ML-DFT-r2SCAN predicts that Ba5SrUTe3O15 (P-3m1) has a formation energy per atom including spin-orbit coupling of -2.53 eV per atom.
ML-r²SCAN+rVV10 predicts that BiSb3Se4S2 (Pmn2_1) has a predicted volume deformation potential of the minimum direct band gap of 2.07 eV.
ML-DFT-r2SCAN gives Mg2Ni2Ge (C2/c) a small-sphere absorption in water over the 700–1350 nm range of 5.16 μm²/μm³.
ML-r²SCAN+U predicts that BaBi3Fe3TiO12 (R3) (at 300 K) has a 50% quantile of the κ_L-weighted phonon frequency distribution of 39.8 cm^-1.